Estimated by a model fitted to DFT

P6/mmm HfB2(0001) on Fm-3m ZrN(100) was studied in ML-r2SCAN+rVV10, where its interfacial work of separation equals 3.19 J/m². Within ML-r2SCAN+rVV10, F-43m CuI(110)/Fm-3m PrN(100) is found to have an interfacial work of separation of 0.4 J/m².